* Li2CN2 in I4/mmm, P on N's site: ML-DD-RSH-CAM (remark: further charges may be stable) trap level E_t − E_v (+1/0) 1.84 eV
* copper (111) on a magnesium carbonate (10−14) substrate: ML-r²SCAN+rVV10 (remark: this method failed a lab check) work of separation 0.49 J m-2
* melt-quenched amorphous Ti0.64Zn0.13Sr0.12Ta0.11O1.805: ML-r2SCAN (remark: a learned potential made the glass) static relative permittivity 24.9
* (10-1) Ac9 Os3 Rh2 Y6 surface in C2/m: ML-r2SCAN surface energy σ 0.70 J m-2
* tetragonal pentatungsten trisilicide (100) grown on tetragonal Ba2HfS4 (001): ML-r²SCAN+rVV10 (remark: this method failed a lab check) work of separation 1.27 J m-2
* Mg15 Sr1 Te32 Zn16 in F222: ML-HSEsol estimated bandgap energy 2.41 eV
* L21 Co2FeAl (111)/orthorhombic barium bromide (001) Schottky contact: ML-r²SCAN+rVV10 with HSE06 band edges (remark: this method failed a lab check) n-type barrier height 1.50 eV
* C5H5Br2N3 in Pbcn: ML-r²SCAN+rVV10 effective mass of a hole (m*_h) 3.6 mₑ
* Ni6 Pr12 Sb1 in Im-3: ML-r²SCAN+rVV10 E_f -0.31 eV per atom
* Al11 Au1 La1 Mg1 Sn2 in Pnc2: ML-PBEsol + SOC bulk resistivity at room temperature 19.7 μΩ·cm
* melt-quenched amorphous Ag0.48Si0.12Se0.4: ML-r²SCAN with HSE06's shift (remark: a learned potential made the glass; this method failed a lab check) estimated Tauc gap energy E_T 1.28 eV
* Ag1 Bi5 Br30 In4 Li2 in P-3: ML-r2SCAN estimated bandgap energy 2.49 eV